Estimated by a model fitted to DFT

Calculations on Se migration by the vacancy mechanism in AlAs [F-43m] (zinc-blende, on As's site, paired with a vacancy of As, charge +2) with ML-DFT-r2SCAN yield a migration barrier of 2.55 eV.
With ML-DFT-r2SCAN, we obtain for interstitial Cu diffusion in bixbyite Sc2O3 (charge state 0) a migration barrier of 0.88 eV.